Surrogate-model predictions

Compound & Functional & Remark & Result \\
\hline
SrAg$_{5}$(0001) deposited on PrOBr(001) & surrogate r2SCAN+rVV10 & this method failed a lab check: work of separation & work of separation per unit area 0.4 J/m2 \\
AuSn(0001) deposited on TmMg(110) & surrogate r2SCAN+rVV10 & - & work of separation per unit area 3 J/m2 \\
PtTe$_{2}$(0001) deposited on Ac(111) & surrogate r2SCAN+rVV10 & - & work of separation per unit area 2 J/m2 \\
Pm-3m SrTl(110) on I-42d AgGaS2(101) & surrogate r2SCAN+rVV10 & this method failed a lab check: work of separation & work of separation per unit area 1.4 J/m2 \\
CoAl(110) deposited on BiInO$_{3}$(110) & surrogate r2SCAN+rVV10 & this method failed a lab check: work of separation & work of separation per unit area 1.5 J/m2 \\
WTe$_{2}$(001) deposited on InSb(111)A & surrogate r2SCAN+rVV10 & this method failed a lab check: work of separation & work of separation per unit area 0.3 J/m2 \\
Ni$_{3}$Ge(110) deposited on 4H SiC(11$\bar{2}$0) & surrogate r2SCAN+rVV10 & this method failed a lab check: work of separation & work of separation per unit area 3.7 J/m2 \\
ZnTiO$_{3}$(0001) (ilmenite structure)/Ga(010) interface & surrogate r2SCAN+rVV10 & this method failed a lab check: a work of adhesion's change between two substrates & interface separation energy 1 J/m2 \\
Ti$_{3}$B$_{4}$(001) deposited on CsCuO(110) & surrogate r2SCAN+rVV10 & this method failed a lab check: work of separation & work of separation per unit area 0.3 J/m2 \\
Re(0001) deposited on PbS(111) & surrogate r2SCAN+rVV10 & this method failed a lab check: work of separation & work of separation per unit area 0.9 J/m2 \\
YMg(110) deposited on LaZn$_{5}$(0001) & surrogate r2SCAN+rVV10 & - & work of separation per unit area 2.6 J/m2 \\
In(001) deposited on MgSc$_{2}$S$_{4}$(100) & surrogate r2SCAN+rVV10 & this method failed a lab check: work of separation & work of separation per unit area 0.7 J/m2 \\